# Machine-learning estimates for known or invented materials (not simulated directly)

1. Zr16ScSi7 [I422, no. 97]: ML-r²SCAN bulk modulus B0 123 GPa
2. MgO, Li(Mg): ML-HSE (remark: further charges may be stable) charge-state transition level (-/0) referenced to the VBM 0.36 eV